Machine-learning estimates, not calculations

polar orthorhombic HfO2, one Cr atom in an interstitial position immediately neighbouring Te on the O sublattice
functional: ML-estimated HSE06
remark: shallow levels aren't counted
E(+6/+5) − E_VBM: 0.95 eV